amorphous As61Sr39 oxynitride with 12% N by an ML model of a learned potential -> specific mass 4.18 g cm⁻³
YP<sub>3</sub>O<sub>9</sub> (Cc, monoclinic) by ML-r2SCAN meta-GGA -> predicted electronic band gap 6.50 eV
Y4CuS3 (Cmmm), (201) surface by ML-r2SCAN meta-GGA -> E<sub>surf</sub> 0.78 J/m2
Zn<sub>0.625</sub>Mg<sub>0.375</sub>S<sub>0.9375</sub>Te<sub>0.0625</sub>/GaAs heterojunction, coherently strained to (001)-oriented GaAs by ML-HSE06 + spin-orbit coupling (remark: this method failed a lab check) -> VBO (Zn<sub>0.625</sub>Mg<sub>0.375</sub>S<sub>0.9375</sub>Te<sub>0.0625</sub> − GaAs) -1.36 eV
Ca<sub>4</sub>La<sub>4</sub>Ti<sub>3</sub>Ge<sub>9</sub> (P2/m, monoclinic) by ML-r2SCAN meta-GGA -> intrinsic resistivity at 300 K 176 μΩ-cm
Ti<sub>2</sub>N/In<sub>2</sub>AsP(001) contact by ML-r2SCAN meta-GGA -> specific interfacial energy 0.48 J/m2
InGaAs (81.25% In)/GaAsP (68.75% P) heterojunction, coherently strained to (001)-oriented GaAs by ML-HSE06 + spin-orbit coupling (remark: this method failed a lab check) -> VBO (In<sub>0.8125</sub>Ga<sub>0.1875</sub>As − GaAs<sub>0.3125</sub>P<sub>0.6875</sub>) 0.47 eV
amorphous In56Ag28La8Ba8 oxide by ML-r2SCAN meta-GGA (remark: a learned potential made the glass) -> zero-frequency dielectric constant 16.6
C<sub>10</sub>H<sub>14</sub>O<sub>3</sub>Se (P-1, triclinic) by ML-r2SCAN+rVV10 -> predicted electronic band gap 3.78 eV
RbNbO<sub>3</sub> (C2/m, monoclinic), W<sub>Nb</sub> defect by ML-HSE06 hybrid DFT (remark: further charges may be stable) -> charge-state transition level (0/1−) referenced to the VBM 4.55 eV
Mg<sub>2</sub>(BO<sub>3</sub>)(OH) (Pna2<sub>1</sub>, orthorhombic), V<sub>Mg</sub> defect by ML-r2SCAN+rVV10 with HSE06 band edges (remark: further charges may be stable) -> charge-state transition level (0/1−) referenced to the VBM 1.72 eV
ZrTiAsSb (P-42<sub>1</sub>m, tetragonal) by ML-r2SCAN meta-GGA -> G 62 GPa